Output of a DFT surrogate for materials that may not exist (not simulated directly)

Calculations on intermetallic Y$_2$LaNi$_4$In$_2$ [C2/m, monoclinic] with ML-r2SCAN yield an enthalpy of formation of -0.43 eV per atom.